Properties predicted by machine learning for real and hypothetical materials (not simulated directly)

When LaMgGaTe4 in I-4 is calculated with ML-r²SCAN+rVV10, the predicted smallest valence-to-conduction band separation at the same k-point is 1.30 eV.
We ran ML-DFT-HSE06 on YHI2 in R3m and found that its predicted smallest valence-to-conduction band separation at the same k-point is 3.99 eV.
When Ca2MnN3 in Cmce, #64 is calculated with ML-DFT-r2SCAN, the predicted smallest valence-to-conduction band separation at the same k-point is 0.69 eV.
We ran ML-DFT-HSE06 on Rb3Li3Zn4Te5O2 in Cmce, #64 and found that its predicted smallest valence-to-conduction band separation at the same k-point is 2.76 eV.
When Se2F2 in Aea2 is calculated with ML-r²SCAN+rVV10, the predicted smallest valence-to-conduction band separation at the same k-point is 1.87 eV.
When ZnSi4C4 in P-3m1 is calculated with ML-DFT-r2SCAN, the predicted smallest valence-to-conduction band separation at the same k-point is 1.42 eV.
When Sr2MnTaO6 in I4/mmm, #139 is calculated with ML-r²SCAN+U, the predicted smallest valence-to-conduction band separation at the same k-point is 1.26 eV.
When BaGeBi2Sb2O10 in I4/mmm is calculated with ML-GW (G₀W₀@r²SCAN), the predicted smallest valence-to-conduction band separation at the same k-point is 2.68 eV.